Approximate values: calculated results with some random noise added.

The entry for the junction between β-Al1.5In0.25Ga0.25O3 and β-AlGa0.5In0.5O3, (010) orientation, at the in-plane lattice constant of β-Ga2O3 (remark: this method failed a lab check: barrier for holes) records the approximate dielectric-dependent hybrid + spin-orbit coupling valence band offset of the first layer with respect to the second layer as about 0.03 eV.
[approximate HSE06 + spin-orbit coupling] The valence band offset of the first layer with respect to the second layer for the junction between ZnTe0.1875Se0.8125 and Cd0.625Zn0.375S, (001) orientation, at the in-plane lattice constant of GaAs is 0.85 eV.
At the approximate HSE06 + spin-orbit coupling level, the valence band offset of the first layer with respect to the second layer for In0.9375Ga0.0625P/In0.625Ga0.375As on InP(110) is -0.59 eV.
Approximate dielectric-dependent hybrid + spin-orbit coupling predicts the valence band offset of the first layer with respect to the second layer for the junction between SrGe0.75Zr0.25O3 and Ag0.5K0.5TaO3, (001) orientation, at the in-plane lattice constant of K0.5Ag0.5TaO3 to be about -0.25 eV.
Density functional theory with approximate HSE06 + spin-orbit coupling puts the valence band offset of the first layer with respect to the second layer for the junction between AlAs0.5P0.3125Sb0.1875 and Al0.5625In0.4375P, (001) orientation, at the in-plane lattice constant of GaAs at 0.61 eV.
Going by approximate HSE06 + spin-orbit coupling, the valence band offset of the first layer with respect to the second layer for the junction between AlSb0.3125P0.6875 and AlSb0.5625P0.4375, (001) orientation, at the in-plane lattice constant of InP should be about -0.31 eV.
We consider the junction between Ga0.375In0.625P and Ga0.875In0.125As, (001) orientation, at the in-plane lattice constant of In0.625Ga0.375P, for which the approximate HSE06 + spin-orbit coupling valence band offset of the first layer with respect to the second layer is about -0.34 eV.
In the approximate HSE06 + spin-orbit coupling description of the junction between InAs and GaSb0.9375P0.0625, (001) orientation, at the in-plane lattice constant of InAs, the valence band offset of the first layer with respect to the second layer is about -0.37 eV.
The short answer is that the approximate HSE06 + spin-orbit coupling valence band offset of the first layer with respect to the second layer for the junction between Ga0.6875In0.3125P and Ga0.1875Al0.8125As, (001) orientation, at the in-plane lattice constant of GaAs is about 0.05 eV.
Entry for the junction between Ga0.6875In0.3125As and AlAs, (001) orientation, at the in-plane lattice constant of GaAs: approximate HSE06 + spin-orbit coupling valence band offset of the first layer with respect to the second layer = about 0.52 eV.
This section concerns the junction between Ga0.875In0.125As and GaAs, (001) orientation, at the in-plane lattice constant of GaAs, whose valence band offset of the first layer with respect to the second layer in approximate HSE06 + spin-orbit coupling is about 0.01 eV.
The valence band offset of the first layer with respect to the second layer that approximate HSE06 + spin-orbit coupling assigns to the junction between Zn0.5Hg0.5S and Ga0.75Al0.25As, (110) orientation, at the in-plane lattice constant of Ge is -0.6 eV.
Approximate HSE06 + spin-orbit coupling valence band offset of the first layer with respect to the second layer for In0.6875Ga0.3125As/In0.8125Ga0.1875As0.0625P0.9375 on InP(001): about 0.39 eV.
With exchange and correlation described by approximate HSE06 + spin-orbit coupling, the valence band offset of the first layer with respect to the second layer for the junction between Sn0.0625Ge0.9375 and Mg0.5625Zn0.4375S, (110) orientation, at the in-plane lattice constant of GaAs is 2.69 eV.
Going by approximate HSE06 + spin-orbit coupling, the valence band offset of the first layer with respect to the second layer for the junction between Ga0.4375Al0.5625As and AlAs, (001) orientation, at the in-plane lattice constant of GaAs should be 0.1 eV.
Evaluating the valence band offset of the first layer with respect to the second layer for the junction between CdTe0.75Se0.25 and InSb, (110) orientation, at the in-plane lattice constant of InSb with approximate HSE06 + spin-orbit coupling gives about -0.94 eV.
Approximate HSE06 + spin-orbit coupling valence band offset of the first layer with respect to the second layer for the junction between In0.0625Al0.4375Ga0.5Sb and GaSb, (001) orientation, at the in-plane lattice constant of Al0.9375Ga0.0625Sb: -0.41 eV.
